Estimated by a model fitted to DFT

- tetragonal TaRu(101)/CrB-type TaB(001) interface: surrogate r2SCAN+rVV10 work of separation 4.9 J/m²
- Fm-3m ErAs(100) on F-43m GaN(100): surrogate r2SCAN+rVV10 (remark: this method failed a lab check: work of separation) work of separation 2.35 J/m²
- monoclinic Ta2Te3(20-1)/hexagonal GaN(11-20) interface: surrogate r2SCAN+rVV10 (remark: this method failed a lab check: work of separation) work of separation 0.35 J/m²
- CrSi2-type NbGe2(10-11)/trigonal MgI2(0001) interface: surrogate r2SCAN+rVV10 (remark: this method failed a lab check: work of separation) work of separation 0.27 J/m²
- TaN(10-10) (P-6m2)/tetragonal PtS(110) interface: surrogate r2SCAN+rVV10 (remark: this method failed a lab check: work of separation) work of separation 1.25 J/m²
- tetragonal Dy2O2Te(101)/rhombohedral RbLaS2(0001) interface: surrogate r2SCAN+rVV10 work of separation 0.36 J/m²
- R-3m PtCoO2(0001) on Pm-3n Mo3Ge(111): surrogate r2SCAN+rVV10 work of separation 5.7 J/m²
- body-centered cubic Na(110)/monoclinic CuAl(001) interface: surrogate r2SCAN+rVV10 work of separation 1.45 J/m²
- Pt(001) on WSi-ended W5Si3(110) (W5Si3 structure): surrogate r2SCAN+rVV10 (remark: this method has passed no lab check, and failed one on pairs that react) work of separation 5.38 J/m²
- Pca21 PtGeSe(010) on F-43m TiPtGe(100): surrogate r2SCAN+rVV10 work of separation 2.09 J/m²
- hexagonal La10Si8O3(10-10)/orthorhombic Cu3Sn(100) interface: surrogate r2SCAN+rVV10 work of separation 1.99 J/m²
- P63/mmc Dy(10-10) on C2/m Nb6C5(11-1): surrogate r2SCAN+rVV10 work of separation 3.46 J/m²
- TiAl(101) on top of ZnTiO3(0001) (ilmenite structure): surrogate r2SCAN+rVV10 (remark: this method failed a lab check: a work of adhesion's change between two substrates) work of separation 1.76 J/m²
- spinel ZnRh2O4(100)/orthorhombic Ba2PdF6(100) interface: surrogate r2SCAN+rVV10 work of separation 1.46 J/m²
- A15 Nb3Au(100)/t-HfO2(001) interface: surrogate r2SCAN+rVV10 (remark: this method failed a lab check: work of separation) work of separation 2.26 J/m²
- tetragonal Zr2Ni(110)/cubic HoTl(111) interface: surrogate r2SCAN+rVV10 work of separation 3.12 J/m²
- R32 Ni3S2(10-11) on Im-3m V(100): surrogate r2SCAN+rVV10 work of separation 3.59 J/m²
- F-43m ScPtSb(110) on P-4m2 AlGaAs2(100) [zincblende (110)]: surrogate r2SCAN+rVV10 work of separation 1.33 J/m²
- Pm-3m VRh3(100) on C2/m TaSb2(001): surrogate r2SCAN+rVV10 work of separation 4.44 J/m²
- cubic SrTiO3(100)/tetragonal CuBSe2(101) interface: surrogate r2SCAN+rVV10 work of separation 0.72 J/m²
- Fdd2 Y3Ge5(011) on Pnma Cr3C2(100): surrogate r2SCAN+rVV10 work of separation 3.2 J/m²
- cubic ScAs(100)/orthorhombic perovskite YScO3(001) interface: surrogate r2SCAN+rVV10 (remark: this method failed a lab check: work of separation) work of separation 1.35 J/m²
- rutile-type IrO2(110)/cubic PtSn2(110) interface: surrogate r2SCAN+rVV10 work of separation 1.95 J/m²
- rock-salt NbN(100)/TaN(10-10) (P-6m2) interface: surrogate r2SCAN+rVV10 work of separation 2.08 J/m²